Rough figures, taken from calculations and perturbed at random

| compound | system | theory | complex binding energy for Fermi level at the conduction band minimum (positive means attraction) [eV] |
|---|---|---|---|
| silicon | substitutional Sb neighboring substitutional Ga | approximate HSE06 | 0.73 |